Estimates for ideal, clean interfaces

Task: estimate the surrogate r²SCAN+rVV10 result for cubic aluminum arsenide (100) with a marcasite-type nickel diantimonide (101) overlayer (remark: this method failed a lab check: work of separation).
Answer: work per unit area to separate the interface into two free surfaces 1.05 J m-2

Task: estimate the surrogate r²SCAN+rVV10 result for I-4 Zr3Te(100) on Pnma Sb2S3(100) (remark: this method failed a lab check: work of separation).
Answer: work per unit area to separate the interface into two free surfaces 2.63 J m-2

Task: estimate the surrogate r²SCAN+rVV10 result for rhombohedral calcium cyanamide (01-12) with a hexagonal cobalt(0001) overlayer (remark: this method failed a lab check: work of separation).
Answer: work per unit area to separate the interface into two free surfaces 0.73 J m-2

Q: What does surrogate r²SCAN+rVV10 give for P6/mmm MgB2(10-11) on Pm-3m LaZn(110)?
A: The work per unit area to separate the interface into two free surfaces is 2.21 J m-2.

Task: estimate the surrogate r²SCAN+rVV10 result for P-421m BaSe3(100) on P63/mmc WS2(0001).
Answer: work per unit area to separate the interface into two free surfaces 0.24 J m-2

Task: estimate the surrogate r²SCAN+rVV10 result for P6/mmm BaAg5(10-10) on Cmcm InI(010) (remark: this method failed a lab check: work of separation).
Answer: work per unit area to separate the interface into two free surfaces 0.84 J m-2

Q: What does surrogate r²SCAN+rVV10 give for F-43m SiC(110) on Fm-3m ScN(100)?
A: The work per unit area to separate the interface into two free surfaces is 1.36 J m-2.

Q: What does surrogate r²SCAN+rVV10 give for orthorhombic CaTi<sub>2</sub>O<sub>4</sub>(001) with an orthorhombic FeAl<sub>3</sub>Si<sub>2</sub>(100) overlayer?
A: The work per unit area to separate the interface into two free surfaces is 2.22 J m-2.

Task: estimate the surrogate r²SCAN+rVV10 result for calcium ferrite-type strontium indate (100) with a tetragonal bismuth oxyselenide (112) overlayer.
Answer: work per unit area to separate the interface into two free surfaces 1.6 J m-2

Task: estimate the surrogate r²SCAN+rVV10 result for Pm-3m BaMoO3(110) on Cmc21 Sr2Nb2O7(010) (remark: this method failed a lab check: work of separation).
Answer: work per unit area to separate the interface into two free surfaces 1.11 J m-2

Task: estimate the surrogate r²SCAN+rVV10 result for strontium oxide (110) with a titanium nitride (001) overlayer (remark: this method failed a lab check: a work of adhesion's change between two substrates).
Answer: reversible work per unit area to separate the interface into two free surfaces 1.4 J m-2

Task: estimate the surrogate r²SCAN+rVV10 result for hexagonal YGa<sub>2</sub>(10-11) with a hexagonal niobium gallium carbide (0001) overlayer.
Answer: work per unit area to separate the interface into two free surfaces 3.5 J m-2

Task: estimate the surrogate r²SCAN+rVV10 result for cubic lanthanum antimonide (100) with a trigonal Co<sub>2</sub>AlSi<sub>2</sub>(0001) overlayer.
Answer: work per unit area to separate the interface into two free surfaces 1.51 J m-2

Task: estimate the surrogate r²SCAN+rVV10 result for Fm-3m Ca(111) on R-3m MoB2(10-11).
Answer: work per unit area to separate the interface into two free surfaces 3.11 J m-2

Q: What does surrogate r²SCAN+rVV10 give for hexagonal sodium peroxide (10-10) with a D03 LaMg<sub>3</sub>(110) overlayer (remark: this method failed a lab check: work of separation)?
A: The work per unit area to separate the interface into two free surfaces is 2.2 J m-2.

Q: What does surrogate r²SCAN+rVV10 give for Al3Sc(111) on Sc-ended ScB2(0001) (aluminium diboride structure) (remark: this method has passed no lab check, and failed one on pairs that react)?
A: The reversible work per unit area to separate the interface into two free surfaces is 2.74 J m-2.

Q: What does surrogate r²SCAN+rVV10 give for strontium hafnate (001) with an osmium(0001) overlayer (remark: this method failed a lab check: a work of adhesion's change between two substrates)?
A: The reversible work per unit area to separate the interface into two free surfaces is 1.47 J m-2.

Task: estimate the surrogate r²SCAN+rVV10 result for rhombohedral indium fluoride (01-12) with a body-centered cubic niobium(110) overlayer (remark: this method failed a lab check: work of separation).
Answer: work per unit area to separate the interface into two free surfaces 2.4 J m-2

Q: What does surrogate r²SCAN+rVV10 give for bct indium(110) with a tetragonal Hf<sub>3</sub>Si<sub>2</sub>(110) overlayer?
A: The work per unit area to separate the interface into two free surfaces is 2.63 J m-2.

Q: What does surrogate r²SCAN+rVV10 give for R-3c Al2O3(01-12) on Pnma YFeO3(110)?
A: The work per unit area to separate the interface into two free surfaces is 2.41 J m-2.

Q: What does surrogate r²SCAN+rVV10 give for cubic Nb<sub>3</sub>Pt(110) with a TiAl3-type NbGa<sub>3</sub>(101) overlayer?
A: The work per unit area to separate the interface into two free surfaces is 4.23 J m-2.

Q: What does surrogate r²SCAN+rVV10 give for tetragonal AgYTe<sub>2</sub>(001) with an orthorhombic hafnium monosilicide (210) overlayer (remark: this method failed a lab check: work of separation)?
A: The work per unit area to separate the interface into two free surfaces is 0.86 J m-2.

Q: What does surrogate r²SCAN+rVV10 give for bct indium(101) with a tetragonal dimolybdenum boride (101) overlayer?
A: The work per unit area to separate the interface into two free surfaces is 2.81 J m-2.

Q: What does surrogate r²SCAN+rVV10 give for Pnma IrGe(011) on P-4m2 AlInP2(001) [zincblende (100)] (remark: this method failed a lab check: work of separation)?
A: The work per unit area to separate the interface into two free surfaces is 1.72 J m-2.

Q: What does surrogate r²SCAN+rVV10 give for Pbam Ru5Si3(010) on Im-3m Fe(110)?
A: The work per unit area to separate the interface into two free surfaces is 4.31 J m-2.

Q: What does surrogate r²SCAN+rVV10 give for Al3Sc(111) on V-ended VB2(0001) (aluminium diboride structure) (remark: this method has passed no lab check, and failed one on pairs that react)?
A: The reversible work per unit area to separate the interface into two free surfaces is 4.12 J m-2.

Q: What does surrogate r²SCAN+rVV10 give for Fm-3m TaN(100) on Fmmm Cs2P3(001) (remark: this method failed a lab check: work of separation)?
A: The work per unit area to separate the interface into two free surfaces is 0.29 J m-2.

Q: What does surrogate r²SCAN+rVV10 give for P-4m2 AlInAs2(100) [zincblende (110)] on R-3c IrF3(10-14)?
A: The work per unit area to separate the interface into two free surfaces is 2.71 J m-2.

Task: estimate the surrogate r²SCAN+rVV10 result for P63/m Nb3S4(10-10) on Fm-3m Rh(111).
Answer: work per unit area to separate the interface into two free surfaces 2.47 J m-2

Task: estimate the surrogate r²SCAN+rVV10 result for cubic rubidium telluride (110) with a D03-ordered triiron aluminide (110) overlayer (remark: this method failed a lab check: work of separation).
Answer: work per unit area to separate the interface into two free surfaces 0.6 J m-2

Q: What does surrogate r²SCAN+rVV10 give for Fm-3m InTe(100) on F-43m CdSe(100) (remark: this method failed a lab check: work of separation)?
A: The work per unit area to separate the interface into two free surfaces is 0.57 J m-2.

Task: estimate the surrogate r²SCAN+rVV10 result for trigonal CaZn<sub>2</sub>P<sub>2</sub>(0001) with a FeB-type zirconium monogermanide (001) overlayer (remark: this method failed a lab check: work of separation).
Answer: work per unit area to separate the interface into two free surfaces 1.66 J m-2